Estimated by a model fitted to DFT

alpha-quartz SiO2, complex of a Fe interstitial defect and Mg replacing Si (Fe_{i}–Mg_{Si}) | ML-hybrid DFT (HSE06) (remark: shallow levels aren't counted) | (1-/2-) thermodynamic transition level above the valence band edge 6.92 eV
wurtzite AlN (space group P6_3mc, no. 186), complex of interstitial N and Ag replacing Al (N_{i}–Ag_{Al}) | ML-hybrid DFT (HSE06) (remark: shallow levels aren't counted) | (3-/5-) thermodynamic transition level above the valence band edge 5.57 eV
monoclinic Ga2O3, complex of Re replacing Ga and Mo replacing Ga (Re_{Ga}–Mo_{Ga}) | estimated hybrid DFT (HSE06) (remark: shallow levels aren't counted) | (5+/4+) thermodynamic transition level above the valence band edge 1.08 eV
hexagonal GaN, complex of a Cr interstitial defect and Na replacing Ga (Cr_{i}–Na_{Ga}) | estimated hybrid DFT (HSE06) (remark: shallow levels aren't counted) | (2+/1+) thermodynamic transition level above the valence band edge 0.51 eV
monoclinic HfO2 (space group P2_1/c, no. 14), complex of a H interstitial defect and a Cu interstitial defect (H_{i}–Cu_{i}) | surrogate hybrid DFT (HSE06) (remark: shallow levels aren't counted) | (0/2-) thermodynamic transition level above the valence band edge 5.2 eV
diamond cubic Si (space group Fd-3m), C on Si's site next to interstitial Co | estimated hybrid DFT (HSE06) (remark: shallow levels aren't counted) | (1+/0) thermodynamic transition level above the valence band edge 0.9 eV
α-Al2O3 (space group R-3c, no. 167), complex of a K interstitial defect and an Al antisite on the O site (K_{i}–Al_{O}) | surrogate hybrid DFT (HSE06) (remark: shallow levels aren't counted) | (2+/1+) thermodynamic transition level above the valence band edge 3.99 eV
4H-SiC (space group P6_3mc, no. 186), complex of Ti replacing Si and In replacing Si (Ti_{Si}–In_{Si}) | surrogate hybrid DFT (HSE06) (remark: shallow levels aren't counted) | acceptor ionization energy (0/1-) 0.33 eV
m-ZrO2, complex of a Cl interstitial defect and Sc replacing Zr (Cl_{i}–Sc_{Zr}) | ML-hybrid DFT (HSE06) (remark: shallow levels aren't counted) | (2+/1+) thermodynamic transition level above the valence band edge 0.54 eV
A-type La2O3, complex of a Fe interstitial defect and As replacing O (Fe_{i}–As_{O}) | ML-hybrid DFT (HSE06) (remark: shallow levels aren't counted) | acceptor ionization energy (0/1-) 3.71 eV
zinc-blende ZnS (space group F-43m), Na on Zn's site next to Na on Zn's site | ML-hybrid DFT (HSE06) (remark: shallow levels aren't counted) | (1-/2-) thermodynamic transition level above the valence band edge 0.46 eV
monoclinic ZrHfO4 (space group Pc, no. 7), complex of Li replacing Hf and Ba replacing Hf (Li_{Hf}–Ba_{Hf}), ordered alloy structure | surrogate hybrid DFT (HSE06) (remark: shallow levels aren't counted) | (1-/3-) thermodynamic transition level above the valence band edge 1.86 eV